At the ML-r²SCAN+rVV10 level, amorphous Al57Ni34Hf9 oxide (remark: a learned potential made the glass) shows a formation energy of -2.9 eV/atom. According to ML-DFT (r2SCAN), monoclinic Li$_2$Ho$_2$B$_2$TeO$_{10}$ (P2$_1$/c) (T/K = 300) has an isotopically pure lattice thermal conductivity of 5 W/(m K). At the ML-DFT (r2SCAN) level, the (01-18) surface of Tl2BiGaSe4 (R-3m) shows a surface energy of 0.2 J/m2. According to ML-r²SCAN+rVV10, the (012) face of monoclinic Li$_2$AlGa$_3$Ru$_2$ (Pm) has a surface energy of 1.5 J/m2. According to ML-DFT (r2SCAN), zirconium on a gallium phosphide (110) substrate has an interface energy of -2.0 J/m². At the ML-rev-vdW-DF2 level, trigonal S$_2$P (P$\bar{3}$m1) shows an estimated band gap of 0.0 eV. At the ML-hybrid DFT (HSE06) level, orthorhombic Mn$_2$Ge$_2$O$_7$ (Cmcm) shows an estimated band gap of 3.0 eV. At the ML-HSE06 with spin–orbit coupling level, the junction between Al$_{0.5}$In$_{0.5}$P and Al$_{0.125}$In$_{0.875}$As, coherently strained to (001)-oriented InP (remark: this method failed a lab check) shows an electron barrier from the first layer into the second of -0.6 eV. According to ML-DFT (r2SCAN), crystalline NbPt on amorphous Al2O3 (remark: a learned potential made the glass; this method failed a lab check) has an effective work function of 4.5 eV. At the ML-r²SCAN+rVV10 with HSE06 band edges level, an AgScSe$_2$(10$\bar{1}$0) [P$\bar{3}$m1]/CuRhO$_2$(10$\bar{1}$4) [R$\bar{3}$m] heterostructure, fit 2 shows a valence offset (film less substrate) of 0.7 eV. According to ML-DFT (r2SCAN), amorphous Y$_{81}$B$_7$P$_{12}$ (remark: a learned potential made the glass) has a density of 4.5 g/cm³. According to ML-hybrid DFT (HSE06), amorphous Ge29Al8Se63 (remark: a learned potential made the glass) has an estimated gap without tail states of 2.2 eV. According to ML-DD-r²SCANH with spin-orbit coupling, cubic Sr$_6$PbO$_8$ (Fm$\bar{3}$m) has an estimated band gap of 4.2 eV. According to ML-r²SCAN+rVV10, Pm-3n Nb3Ge(111) on P63mc ZnO(10-10) (remark: this method failed a lab check) has a work of separation of 2.8 J/m². According to ML-r²SCAN+rVV10, triclinic Tl$_6$Si$_3$Sn$_2$Se$_5$S$_4$ (P$\bar{1}$) (T/K = 300) has an isotopically pure lattice thermal conductivity of 0.3 W/(m K). At the ML-DFT (r2SCAN) level, the (10$\bar{1}$2) face of hexagonal RbCaAs (P6$_3$/mmc) shows an ionization potential of 2.5 eV. According to ML-r²SCAN+rVV10 with HSE06 band edges, rutile-structured tin dioxide (100) with a silver(111) overlayer has an electron barrier of -0.6 eV. At the ML-r²SCAN+rVV10 level, tetragonal CsMn$_2$TlSb$_2$ (P4mm) shows an electron effective mass of 0.8 m_e. According to ML-r²SCAN+rVV10, the (101) face of tetragonal AuBr (P4/nmm) has an ionization potential of 5.8 eV. At the ML-r²SCAN+rVV10 with HSE06 band edges level, an indium oxyfluoride (100) [Fddd]/lead titanate (100) [Pm$\bar{3}$m] heterostructure, fit 2 shows a valence offset (film less substrate) of -1.7 eV. According to ML-r²SCAN+rVV10, amorphous Ta43K29Zr28 oxide (remark: a learned potential made the glass) has a density of 6.0 g/cm³. According to ML-r²SCAN with HSE06 band edges, a N interstitial in tetragonal Be$_2$GeSiN$_4$ (I$\bar{4}$2m) (remark: further charges may be stable) has a transition level above valence band (+1/0) of 2.3 eV. According to ML-HSE06 on a learned potential's paths, Al migration by the interstitial mechanism in ScAlAs2 (I-42d) (charge: 3, path: the easiest) has a migration barrier of 0.7 eV. At the ML-DFT (r2SCAN) level, the (10-1) surface of K3IrO5 (P1) shows a surface energy of 0.3 J/m2.